* Rb2AlC2O6 (space group C2/m): ML-r2SCAN density-of-states mass m_d* for holes 8.8 m_0
* Ga4CrV4 (space group I4/mmm): ML-r2SCAN magnetisation μ_0M 0.010 T
* TiCuAl2 (space group P4/mmm): ML-r2SCAN unscreened free-carrier plasma energy ħω_p 4.63 eV
* InHg2NaS4 (space group I-42m): ML-r2SCAN magnetic moment 0.000 μB per atom
* gallium vanadate (space group I4_1/amd): ML-r2SCAN bulk modulus of elasticity 174 GPa
* Al2Co3S2 (space group R-3m): ML-r2SCAN Debye temp. (from avg. phonon frequency) 507 K
* HfLi8Sb4 (space group Fd-3m): ML-r2SCAN+rVV10 shifted to the HSE06 gap index of refraction n for 589 nm light 3.84
* Ti2PbSrO6 (space group P4/mmm), Co_Ti: ML-HSE06 (remark: further charges may be stable) donor level (+/0) below E_c 2.79 eV
* AgGa3Au3 (space group P63/m): ML-r2SCAN imaginary part of the dielectric constant due to interband transitions at 2 eV 23.1
* ZrPdIr2 (space group P4/mmm): ML-r2SCAN volume-normalized absorption cross section of a small nanosphere in water (400–700 nm) 7.94 μm²/μm³
* Pt2Mg5Ca (space group Immm): ML-r2SCAN mean ε2 over 800–2500 nm (interband only, no Drude term) 36.3
* ZnY2Si (space group P1): ML-r2SCAN R(450 nm) 41.7 %
* ordered Sr0.5Ca0.5Cr2O4 (space group P-3): ML-r2SCAN shifted to the HSE06 gap absorption threshold for vertical transitions at α = 1 μm⁻¹ 4.19 eV
* Ac2SrO4 (space group I-42d): ML-r2SCAN maximum longitudinal piezoelectric strain constant 4.7 pC/N
* Al7NbHf8P14Se4 (space group R3m): ML-r2SCAN+rVV10 R(650 nm) 31.2 %
* zinc metaborate(010) (space group Pc), from the bulk band edges: ML-HSE06 EA 1.74 eV